Learned estimates of DFT results for known or invented materials (not calculations):

Calculations on the Rh–Ge antisite pair in RhLaGe2 in Cmcm (charge: 0) with ML-DFT-r2SCAN yield a formation energy of a close antisite pair of 0.55 eV.
With ML-DFT-r2SCAN, we obtain for the Li–Sn antisite pair in SnCuLi2 in Fm-3m (charge: 0) a formation energy of a close antisite pair of 0.96 eV.